| Formula | Space group | Case | Functional | Remark | Defect formation energy of the 0 charge state for E$_{F}$ at the valence band edge [eV] |
|---|---|---|---|---|---|
| Ag2W2O7 | P-1 | interstitial H, in the growth that favours it most | ML-r2SCAN with HSE06 band edges | further charges may be stable | 1.56 |
| tetragonal YPO$_{4}$ | I4$_{1}$/amd | substitutional gold on the yttrium site, at the chemical potential limit most favorable to the defect | ML-r2SCAN with HSE06 band edges | further charges may be stable | 3.26 |
| orthorhombic CsSCN | Pnma | lithium interstitial, at the chemical potential limit most favorable to the defect | ML-r2SCAN+rVV10 with HSE06 band edges | further charges may be stable | 2.32 |
| tetragonal Ga$_{2}$GeSe | I$\bar{4}$2d | substitutional silicon on the gallium site, at the chemical potential limit most favorable to the defect | ML-r2SCAN with HSE06 band edges | further charges may be stable | 1.52 |
| tetragonal BaZnCuInTe$_{4}$ | I$\bar{4}$ | vacancy on the copper sublattice, at the chemical potential limit most favorable to the defect | ML-r2SCAN+rVV10 with HSE06 band edges | further charges may be stable | 0.48 |
| orthorhombic RbGe$_{3}$As$_{3}$ | Pnma | substitutional magnesium on the arsenic site, at the chemical potential limit most favorable to the defect | ML-r2SCAN+rVV10 with HSE06 band edges | further charges may be stable | 1.88 |
| cubic ZnS | F$\bar{4}$3m | substitutional phosphorus on the sulfur site, at the chemical potential limit most favorable to the defect | ML-r2SCAN with HSE06 band edges | further charges may be stable | 1.28 |
| hexagonal Rb$_{2}$Se$_{2}$ | P$\bar{6}$2m | substitutional arsenic on the selenium site, at the chemical potential limit most favorable to the defect | ML-r2SCAN+rVV10 with HSE06 band edges | further charges may be stable | 2.05 |
| tetragonal BeLiP | P4/nmm | substitutional aluminum on the beryllium site, at the chemical potential limit most favorable to the defect | ML-r2SCAN with HSE06 band edges | further charges may be stable | 1.79 |
| monoclinic CdAg$_{2}$GeSe$_{2}$S$_{2}$ | C2 | substitutional lithium on the cadmium site, at the chemical potential limit most favorable to the defect | ML-r2SCAN with HSE06 band edges | further charges may be stable | 0.80 |
| Cu2GaAlSe2S2 | C2 | Si on Ga's site, in the growth that favours it most | ML-r2SCAN with HSE06 band edges | further charges may be stable | 1.67 |
| orthorhombic MgSiP$_{2}$ | Pmc2$_{1}$ | substitutional strontium on the silicon site, at the chemical potential limit most favorable to the defect | ML-r2SCAN+rVV10 with HSE06 band edges | further charges may be stable | 3.43 |
| orthorhombic CdP$_{2}$ | Pna2$_{1}$ | hydrogen interstitial, at the chemical potential limit most favorable to the defect | ML-r2SCAN with HSE06 band edges | further charges may be stable | 2.27 |
| trigonal In$_{4}$CaSrAs$_{4}$ | P$\bar{3}$m1 | vacancy on the arsenic sublattice, at the chemical potential limit most favorable to the defect | ML-r2SCAN with HSE06 band edges | further charges may be stable | 1.66 |
| cubic ordered Hg$_{0.25}$Cd$_{0.75}$Te | P$\bar{4}$3m | substitutional lithium on the mercury site, at the chemical potential limit most favorable to the defect | ML-r2SCAN+rVV10 with HSE06 band edges | further charges may be stable | 0.79 |
| hexagonal ScYO$_{3}$ | P6$_{3}$cm | substitutional magnesium on the yttrium site, at the chemical potential limit most favorable to the defect | ML-r2SCAN with HSE06 band edges | further charges may be stable | 2.19 |
| ZnInGaO4 | Cmcm | Gd on In's site, in the growth that favours it most | ML-r2SCAN with HSE06 band edges | further charges may be stable | 0.21 |
| La3YO6 | R-3 | Al on La's site, in the growth that favours it most | ML-r2SCAN with HSE06 band edges | further charges may be stable | 2.08 |
| triclinic V$_{4}$Fe$_{6}$SrO$_{20}$ | P$\bar{1}$ | vacancy on the vanadium sublattice, at the chemical potential limit most favorable to the defect | ML-r2SCAN with HSE06 band edges | further charges may be stable | 5.31 |
| rhombohedral RuPdF$_{6}$ | R$\bar{3}$ | vacancy on the fluorine sublattice, at the chemical potential limit most favorable to the defect | ML-r2SCAN with HSE06 band edges | further charges may be stable | 1.37 |
| orthorhombic GdBS$_{3}$ | Pna2$_{1}$ | vacancy on the sulfur sublattice, at the chemical potential limit most favorable to the defect | ML-r2SCAN+rVV10 with HSE06 band edges | further charges may be stable | 2.68 |
| monoclinic ScBiS$_{3}$ | P2$_{1}$/m | substitutional tin on the bismuth site, at the chemical potential limit most favorable to the defect | ML-r2SCAN+rVV10 with HSE06 band edges | further charges may be stable | 0.54 |
| full-Heusler AuBa$_{2}$Sb | - | substitutional iron on the antimony site, at the chemical potential limit most favorable to the defect | ML-r2SCAN+rVV10 with HSE06 band edges | further charges may be stable | 2.25 |
| monoclinic SnAl$_{4}$S$_{7}$ | Pc | substitutional indium on the tin site, at the chemical potential limit most favorable to the defect | ML-r2SCAN with HSE06 band edges | further charges may be stable | 0.89 |